## Ba4 Mo6 O19 (P4/mmm)
ML-r²SCAN, quasi-harmonic to first order results
average linear CTE at 300 K (r2SCAN): 6.7 ppm/K

## Mo2MnSi2 (P4/mbm)
ML-r²SCAN results
mean linear CTE at 300 K: 7.9 ppm/K

## As1 Ir2 (Fm-3m)
ML-r²SCAN results
mean linear CTE at 300 K: 7.3 ppm/K

## BaYAgSe3 (Cmcm)
ML-r²SCAN+rVV10 results
mean linear CTE at 300 K: 14.6 ppm/K